We used a machine-learned model to estimate what the named method would give for every value below; these are not calculations or measurements. Some random noise has been added.

For a complex of the P-on-N substitution and the Br_N substitutional defect at nearest-neighbour separation in cubic BN, we find the ML-predicted HSE06 binding energy (neutral pair relative to its separate neutral parts, positive if bound) to be 1.15 eV.
The ML-predicted HSE06 result for the pair binding energy of C at a site normally held by Mo directly beside an empty Mo lattice site in bulk 2H-MoS2 (remark: all defects neutral) is 1.3 eV.
The entry for a single S interstitial with the Be_Ge substitutional defect as its nearest neighbour in SiGe, ordered as zinc blende (the real alloy is random) records the ML-predicted HSE06 binding energy (separated minus paired, all defects neutral) as 1.8 eV.
With the ML-predicted r2SCAN functional, the energy of segregation (dopant at the optimal interface site minus dopant in the semiconductor) for an extra Pd atom between lattice sites at the interface between PtGe2 and Si(110) (remark: an idealized interface) works out to -1.4 eV.
[ML-predicted HSE06] The pair binding energy (energy of the isolated neutral defects minus that of the neutral pair) for the first-neighbour pair formed by the Zr interstitial and interstitial vanadium in WS2 (P63/mmc) is 0.85 eV.
